Ca$_{12}$Ge$_{18}$MgY$_{18}$ in R$\bar{3}$m, No. 166 by ML-DFT-r2SCAN → Young's modulus 91 GPa